The (103) surface of tetragonal Sn2PdSrGe [I4mm] was studied in ML-RPBE, where its RPBE ΔE_ads(*O) equals -0.24 eV.

The (010) surface of Fe5Cr [Cmmm] was studied in ML-r2SCAN, where its ΔE_H* (r2SCAN) equals -0.80 eV.

Within an ML model of the study of adsorption in HSE06 (starting from r2SCAN's structures), the (11-22) surface of hexagonal GaHf4C2S [P-6m2] is found to have a ΔE_ads(CO) at the HSE06 level of -2.37 eV.

The (321) surface of Sr3LaGe4O12 [Im-3m] was studied in ML-r2SCAN, where its ΔE_H* (r2SCAN) equals -0.64 eV.

Within ML-r2SCAN, the (116) surface of Fe7Si7Ni23Pt33 [I41/amd] is found to have a H2O adsorption energy using the regularized-restored SCAN (r²SCAN) functional of -0.71 eV.

The (11-20) surface of hexagonal BPd2Ga [P63/mmc] was studied in ML-RPBE, where its RPBE ΔE_ads(*O) equals -0.32 eV.

The (1-10) surface of triclinic La3Ni6Ge12Rh10 [P1] was studied in an ML model of the study of adsorption in HSE06+D4 (starting from r2SCAN's structures), where its ΔE_ads of F (HSE06-D4) equals -1.51 eV.

The (0001) surface of trigonal Zr6Te2SeO6 [P3] was studied in an ML model of the study of adsorption in HSE06+D4 (starting from r2SCAN's structures), where its E_ads of CO (HSE06+D4) equals -0.76 eV.